Machine-learning estimates, not calculations

Formula, Method, Remark, W_sep [J/m^2]
film of cubic HfN(100) on tetragonal CoSn2(100), ML-estimated r²SCAN+rVV10, -, 1.64
GaN(11−20) covered by Sc(0001), ML-estimated r²SCAN+rVV10, this method failed its lab check, 3.44
P6/mmm LaGa2(10-12) on Fd-3m Ti2C(100), ML-estimated r²SCAN+rVV10, -, 2.45
film of chalcopyrite AgGaTe2(110) on tetragonal Ba2PbO4(110), ML-estimated r²SCAN+rVV10, -, 0.82
film of cubic La(111) on cubic FeCo(110), ML-estimated r²SCAN+rVV10, -, 3.36
film of orthorhombic Ti3B4(001) on C49 ZrSi2(001), ML-estimated r²SCAN+rVV10, -, 3.19
film of tetragonal Cu2ZnSiTe4(110) on tetragonal CuInSe2(110), ML-estimated r²SCAN+rVV10, -, 0.78
film of orthorhombic Cu2SnTe3(121) on MgCu2-type NdPt2(111), ML-estimated r²SCAN+rVV10, -, 2.35
P63/mmc SrIn2P2(10-10) on P-4m2 InGaAs2(100) [zincblende (110)], ML-estimated r²SCAN+rVV10, -, 0.61
film of TiSi2(010) [Fddd] on cubic SrCl2(111), ML-estimated r²SCAN+rVV10, this method failed a lab check: work of separation, 0.77
film of MgCu2-type YNi2(111) on orthorhombic RuP2(001), ML-estimated r²SCAN+rVV10, this method failed a lab check: work of separation, 3.52
film of orthorhombic NiSi(001) on tetragonal K2PdCl4(111), ML-estimated r²SCAN+rVV10, this method failed a lab check: work of separation, 1.25